Neural-network predictions for known or invented materials

* Y2FeGeSi4 (Amm2, no. 38): ML-r²SCAN longitudinal sound velocity 5.98 km/s
* Zr4MgRh (P4/mmm, no. 123): ML-r²SCAN mass per unit volume 6.40 g cm⁻³
* Al2(CN2)3 (R-3c, no. 167), at 300 K: ML-r²SCAN percentage of lattice thermal conductivity from wave-like tunnelling 4.8
* ordered Ba0.5Sr1.5Ge (Pmc2_1, no. 26): ML-r²SCAN E_b (electron polaron) 8 meV
* AuAl5Te8 (P-42m): ML-r²SCAN+rVV10 and r²SCAN maximum thickness-shear electromechanical coupling coefficient k² 0.4 %
* K2AcF5 (Cmcm, no. 63), Ba_{K} defect: ML-r²SCAN, against HSE06's band edges ionisation energy of the defect's deepest level with respect to the closer band edge 0.95 eV
* Ti2In6Ga3PdPt29 (P-42m, no. 111): ML-r²SCAN Fermi-level density of states 0.61 per eV per atom
* Pd5Pt2Cu (Immm, no. 71): ML-r²SCAN position of the reflectivity dip 440 nm
* La6RhIr2Zr (R3): ML-r²SCAN interband contribution to ε_2 at 3 eV 13.7
* La3AsP2 (Immm, no. 71): ML-r²SCAN+rVV10 ρλ 585 ×10⁻¹⁶ Ω m²
* Sr9As4S15 (R3m): ML-r²SCAN shifted to the HSE06 gap long-wavelength birefringence 0.034
* Na4Mn3Cd9Se24 (P-3m1): ML-r²SCAN+rVV10 stiffness coefficient c44 11.5 GPa
* BaCd3O4 (Cmmm, no. 65): ML-r²SCAN Debye temperature θ_D from the average phonon frequency 401 K
* Cu2Pt7 (P-31m, no. 162): ML-r²SCAN largest site-resolved magnetic moment 0.243 μ_B
* GOS (P-3m1, no. 164): ML-r²SCAN and HSE06 ΣI_IR 3795 km/mol
* nickel sesquioxide (R-3c, no. 167): ML-r²SCAN stiffness coefficient c12 155 GPa